| compound | space group | functional | remark | estimated band gap [eV] |
|---|---|---|---|---|
| Rb₂CaZnBr₆ (rubidium calcium zinc bromide) | Fm3̄m | ML-HSE06 hybrid DFT | - | 4.14 |
| Dy2CdW2Br2O9 | P-1 | ML-HSE06 hybrid DFT | 4f levels left out | 3.50 |
| As₁₀BaMn₄P₁₅Y₈ | P3 | ML-HSE06 hybrid DFT | - | 0.00 |
| HfVP₃ (hafnium vanadium phosphide) | P6₃/mmc | ML-HSE06 hybrid DFT | - | 0.00 |
| Br₂ClPbRb | I4/mcm | ML-HSE06 hybrid DFT | - | 2.64 |
| PbHfO₄ (lead hafnium oxide) | Immm | ML-HSE06 hybrid DFT | - | 2.40 |
| RbAu3O2 | P-3m1 | ML-HSE06 hybrid DFT | - | 2.26 |
| AuGa3(BrO2)4(BrO3)16 | C2 | ML-HSE06 hybrid DFT | - | 3.04 |
| Ca₁₀Li₂S₁₈Sn₄Sr₅ | P3m1 | ML-HSE06 hybrid DFT | - | 1.05 |
| Pt-Cr-Ga compound PtCr₄Ga | F4̄3m | ML-HSE06 hybrid DFT | - | 0.00 |
| Rb₅LaBr₈ (rubidium lanthanum bromide) | I4̄ | ML-HSE06 hybrid DFT | - | 5.37 |
| Cs₂KAg₃As₂ (cesium potassium silver arsenide) | R3̄m | ML-HSE06 hybrid DFT | - | 1.85 |
| RaB2C2F16 | C2/m | ML-HSE06 hybrid DFT | - | 10.11 |
| BaSr2ZrO5 | Immm | ML-GW (G0W0 from r²SCAN) | - | 5.28 |
| BiLa₄S₂Sb | P2/m | ML-HSE06 hybrid DFT | - | 0.00 |
| Sr₃In₂UP₆ (strontium indium uranium phosphide) | C2/m | ML-HSE06 hybrid DFT | - | 1.27 |
| Cu-Ni-Sr compound CuNiSr₇ | C2/c | ML-HSE06 hybrid DFT | - | 0.00 |
| Ag4HgSi2S7 | Cc | ML-DD-RSH-CAM with spin-orbit coupling | - | 2.49 |
| BeGa₈O₄₈Se₁₆Sr₃ | P1 | ML-HSE06 hybrid DFT | - | 5.46 |
| Cs3NiO3 | C2/m | ML-HSE06 hybrid DFT | - | 2.80 |
| AuPaBr₆ (gold protactinium bromide) | P1̄ | ML-HSE06 hybrid DFT | - | 2.69 |
| BiCu₂LuO₆Sr₂ | P1̄ | ML-HSE06 hybrid DFT | - | 2.69 |
| MnPbF₅ (manganese lead fluoride) | Immm | ML-HSE06 hybrid DFT | - | 3.23 |
| Bi₂Ge₃K₂O₁₇Sr₆ | P1̄ | ML-HSE06 hybrid DFT | - | 2.02 |